Estimates from a network trained on simulations for known or invented materials (not simulated directly).

When AuCe2I (space group No. 51) is calculated with ML-r2SCAN+rVV10, the hydrostatic bulk modulus is 36 GPa.
We ran ML-DFT-r2SCAN on V5Se8 (space group No. 2) and found that its hydrostatic bulk modulus is 57 GPa.